Machine-learning estimates, not calculations

When Pnma Co2Si(001) on P4/mmm TaRu(101) is calculated with ML-predicted r2SCAN+rVV10, the work of separation (WoS) is 4.5 J/m².

When cubic copper(I) iodide (111)A deposited on rhombohedral RbSmS₂(0001) is calculated with ML-predicted r2SCAN+rVV10, the work of separation (WoS) is 0.27 J/m².